ordered Sc2Te0.5S2.5 (C2/m), Va_S center by ML-DFT-HSE06 (remark: further charges may be stable) -> (+/0) thermodynamic transition level above the valence band edge 0.65 eV